compound, theory, remark, mass density ρm [g/cm³]
non-crystalline 66SnO2-24SiO2-10MgO (mol%), ML-r2SCAN+rVV10, a learned potential made the glass, 5.28
non-crystalline As28Te72, ML-r2SCAN+rVV10, a learned potential made the glass, 5.51
amorphous Al66Si28P6 oxide, ML-r2SCAN+rVV10, a learned potential made the glass, 2.80
a-W37Ni24B39, ML-r2SCAN, a learned potential made the glass, 13.34
non-crystalline 29.1Ga2O3-28.3Al2O3-42.5TiO2 (mol%), ML-r2SCAN+rVV10, a learned potential made the glass, 4.09
non-crystalline 39.5TeO2-26PbO-13Bi2O3-21.5ZrO2 (mol%), ML-r2SCAN+rVV10, a learned potential made the glass, 6.68
a-Fe76P15Sc9, ML-r2SCAN, a learned potential made the glass, 6.62
a-Pt85B15, ML-r2SCAN, a learned potential made the glass, 14.05
amorphous As7In11Se82, ML-r2SCAN+rVV10, a learned potential made the glass, 4.63
non-crystalline 96SiO2-4CaO (mol%), ML-r2SCAN+rVV10, a learned potential made the glass, 2.25
a-Ti88Zr12, ML-r2SCAN, a learned potential made the glass, 4.90
amorphous Ta77La23 oxynitride with 41% N, ML-r2SCAN+rVV10, a learned potential made the glass, 8.23
non-crystalline Al0.71Zr0.29O1.097N0.366, ML-r2SCAN+rVV10, a learned potential made the glass, 3.96
non-crystalline 22La2O3-43.9SiO2-34.1HfO2 (mol%), ML-r2SCAN+rVV10, a learned potential made the glass, 5.83
non-crystalline As25Te52Se23, ML-r2SCAN+rVV10, a learned potential made the glass, 5.21
amorphous P57W27In9Zn7 oxide, ML-r2SCAN+rVV10, a learned potential made the glass, 4.01
non-crystalline Si13Te56S31, ML-r2SCAN+rVV10, a learned potential made the glass, 4.33
a-Fe86B9Si5, ML-r2SCAN, a learned potential made the glass, 7.35
non-crystalline Sb17As6Se77, ML-r2SCAN+rVV10, a learned potential made the glass, 4.72
a-La63Ni21Si16, ML-r2SCAN, a learned potential made the glass, 6.24
non-crystalline 59SiO2-33HfO2-8TiO2 (mol%), ML-r2SCAN+rVV10, a learned potential made the glass, 4.43
non-crystalline Ge38As24Se38, ML-r2SCAN+rVV10, a learned potential made the glass, 4.74
amorphous Sr35Zn34Sn17Ta14 oxide, ML-r2SCAN+rVV10, a learned potential made the glass, 5.90
non-crystalline Ge30As23Si12Se35, ML-r2SCAN+rVV10, a learned potential made the glass, 4.43